# Surrogate-model predictions for possibly hypothetical materials

According to ML-DFT-r2SCAN, LuSb₃O₉ (Pnma, no. 62) has an electron density of states mass of 0.3 m_e.